Within ML-DFT (r2SCAN), OsAcTl₂O₇ (space group P6₃/mmc) is found to have a shear modulus of 39.2 GPa.

Within ML-r2SCAN+rVV10, indium niobate (110) deposited on copper aluminum disulfide (101) (remark: this method failed a lab check) is found to have a work of separation of 1.24 J/m².